| Formula | Symmetry | System | Method | Remark | Transition level above valence band (0/-1) [eV] |
|---|---|---|---|---|---|
| orthorhombic AsBePSi | I212121 | substitutional iron on the arsenic site | ML-r2SCAN with HSE06 band edges | further charges may be stable | 0.8 |